Output of a DFT surrogate (not simulated directly):

## Sr2Ag2Al (space group Fdd2)
ML-r2SCAN results
Drude plasma frequency: 2.7 eV

## YScH2O2 (space group P-4m2), calculated at 300 K
ML-r2SCAN results
κ_lat without phonon-isotope scattering: 14 W/mK

## orthorhombic Sb2S3(100)/tetragonal PbTiO3(210)
ML-r2SCAN+rVV10 results
remark: this method failed a lab check
work of separation (WoS): 0.6 J/m^2

## Ba3Ni2Cr3 (space group Cmcm), (0 0 1) slab
ML-r2SCAN+rVV10 results
E_vac − EF: 2.5 eV

## body-centered cubic W(110) on top of orthorhombic AlInN2(110) [wurtzite (10-10)]
ML-r2SCAN+rVV10 with HSE06 band edges results
remark: this method failed a lab check
n-type SBH: 0.2 eV

## AlIn deposited on a-HfO2
ML-r2SCAN results
remark: a learned potential made the glass
unrelaxed work of adhesion: 1.4 J/m^2

## Co2TaGa (space group P4/mmm)
ML-r2SCAN results
Drude plasma frequency: 3.9 eV

## Ca3Cd3GaCuS8 (space group P21), chlorine atom occupying a sulfur lattice site
ML-HSE06 results
remark: further charges may be stable
acceptor ionization energy (0/-): 2.3 eV

## amorphous SiO2/HfO2 with a mixed-oxide dipole layer (75% Pb, 25% La)
ML-r2SCAN results
remark: a learned potential made the glass; this method failed a lab check; the HfO2 is largely crystalline
threshold voltage shift: -0.85 V

## PtGe2 on ZnTe(001)
ML-r2SCAN results
specific interface energy γi: 0.8 J/m^2

## Li4ZrGa6Al9 (space group R-3m)
ML-r2SCAN results
bulk modulus: 72 GPa

## hexagonal ZnS(10-10) [4H polytype]/orthorhombic BaCu2S2(001)
ML-r2SCAN+rVV10 results
remark: this method failed a lab check
work of separation (WoS): 1.0 J/m^2

## P4/nmm BaHBr(001) on Fd-3m Ge(110), fit 2
ML-r2SCAN+rVV10 with HSE06 band edges results
band offset VBM(BaHBr) − VBM(Ge): -1.9 eV

## C2H6K3O8Sb (space group P-1), (010) surface, from the bulk band edges
ML-r2SCAN+rVV10 results
ionization energy: 5.2 eV

## Ag3CoO3 (space group P-1), (1 0 0) slab
ML-r2SCAN+U results
γ_surf: 0.6 J/m^2

## RbNaPdF6 (space group P3m1)
ML-r2SCAN results
electron band mass: 9 m0

## film of Co(0001) on tetragonal zirconia-type HfO2(101)
ML-r2SCAN+rVV10 with HSE06 band edges results
n-type SBH: 2.5 eV

## Fm-3m HgF2(111) on Fd-3m Ge(111)
ML-r2SCAN+rVV10 with HSE06 band edges results
band offset VBM(HgF2) − VBM(Ge): -2.4 eV

## a-Sc0.5Mg0.5O0.91N0.23/4H-SiC gate stack
ML-r2SCAN with hybrid band edges results
remark: a learned potential made the glass; this method failed a lab check
conduction band offset (Sc0.5Mg0.5O0.91N0.23 relative to 4H-SiC): 0.1 eV

## Nb3Ir deposited on a-Al2O3
ML-r2SCAN results
remark: a learned potential made the glass; this method failed a lab check
effective work function (EWF): 3.9 eV

## Cr3MnC4 (space group P-6m2)
ML-r2SCAN results
predicted band gap: 0.0 eV

## In0.25Al0.75As0.875Sb0.125/InAlAs (In fraction 0.25) heterojunction grown on AlAs(001)
ML-HSE06 + spin-orbit coupling results
remark: this method failed a lab check
band offset VBM(In0.25Al0.75As0.875Sb0.125) − VBM(In0.25Al0.75As): 0.3 eV

## a-Al21.5Si19O38.1N21.4
ML-r2SCAN results
remark: a learned potential made the glass
predicted bandgap with tail states: 3.4 eV

## BaSn0.5Ti0.5O3/BiInO3 on GdScO3(001)
an ML model of a dielectric-dependent hybrid + spin-orbit coupling results
remark: this method failed a lab check
band offset VBM(BaSn0.5Ti0.5O3) − VBM(BiInO3): -1.1 eV